Estimated by a model fitted to DFT

| compound | symmetry | case | functional | remark | result |
|---|---|---|---|---|---|
| C | Fd-3m | nearest-neighbor pair of an extra, interstitial lithium atom and a silicon atom occupying a carbon site | estimated HSE06 | - | Fermi-level-dependent binding energy at mid-gap 0.22 eV |
| Si | - | Mn interstitial complexed with the vanadium interstitial | ML-estimated DFT-HSE06 | - | E_bind (Fermi energy at the conduction band edge, positive = bound) 1.29 eV |
| 4H-SiC | - | B on Si's site next to Br on C's site | ML-HSE06 | - | reaction energy gain for B_Si(-1) + Br_C(+3) → B_Si–Br_C(+2) 2.92 eV |
| bixbyite Sc2O3 | - | interstitial Sn atoms, q = +4 | estimated HSE06 | - | rate-limiting migration barrier 2.13 eV |
| α-Al2O3 | R-3c | B occupying one Al site with one Ge atom in place of a host Al atom as its nearest neighbour | ML-predicted HSE06 | - | binding energy in the neutral charge state 0.49 eV |
| litharge-type SnO | - | La on the Sn sublattice paired with Li substituting for Sn at nearest-neighbour distance | ML-predicted HSE06 | - | pair binding energy for a Fermi level at the conduction band's bottom 0.05 eV |
| crystalline InGaZnO4, with Ga and Zn ordered in rows | - | Al_Ga-Zr_In pair | ML-predicted HSE06 | - | binding energy for E_F pinned at the conduction band's bottom 0.05 eV |
| AlAs | F-43m | N migration by the interstitial mechanism, zinc-blende, charge +1 | estimated HSE06 | - | migration barrier 1.82 eV |
| c-In2O3 | - | nearest-neighbour pair of Si on the O sublattice and a single Ge atom replacing In | surrogate HSE06 | - | stabilization energy of the pair in Ge_In(+1) + Si_O(-1) → Ge_In–Si_O(0) 1.43 eV |
| hexagonal GaN | - | As substituting for N next to Ba occupying one Ga site | surrogate HSE06 | - | neutral complex dissociation energy 0.39 eV |
| 2H-WS2 | P63/mmc | first-neighbour pair formed by Al on the W sublattice and a vacancy left by a missing S atom | estimated HSE06 | - | binding energy (positive if they attract) (Al_W(-3) + v_S(0) → Al_W–v_S(-3)) 0.31 eV |
| wurtzite AlN | - | 1NN complex of Mn occupying one Al site with a single Ta atom replacing Al | ML-predicted HSE06 | shallow levels aren't counted | position of the +3/+2 level above the VBM 0.25 eV |